Surrogate-model predictions

Formula & System & Functional & Binding energy (positive if they attract) (between neutral defects) [eV] \\
\hline
cubic BN & first-neighbour pair formed by the P-on-B substitution and Si substituting for B & ML-predicted HSE06 & 0.87 \\